Properties predicted by machine learning for materials that may not exist

- Nd3As4Se3 in Pm: ML-r2SCAN+rVV10 density of states at the Fermi energy including spin-orbit interaction 0.121 per eV per atom
- Mn6Cd2Fe9C4 in Pm-3m: ML-r2SCAN F_vib including zero-point energy at 100 K 46.3 meV/atom
- Al2Pt4MgY in R-3m: ML-r2SCAN elastic tensor component C33 150 GPa
- In2GaLaBr6 in R3: ML-r2SCAN+rVV10 shifted to the HSE06 gap ordinary refractive index at 589 nm 2.18